# ML estimates for known or invented materials

Calculations on Al17 Ba3 Cu1 S20 Se8 in P2₁ (evaluated at temperature T = 300 K) with ML-DFT (r2SCAN) yield a lattice thermal conductivity κl in the absence of isotopic disorder of 0.75 W/m-K.
Calculations on thallium indium diselenide (TlInSe₂) in Fd3̄m (temperature: 300) with ML-DFT (r2SCAN) yield a mean κ_lat at 300 K with no phonon–isotope scattering (r2SCAN phonon BTE) of 0.78 W/m-K.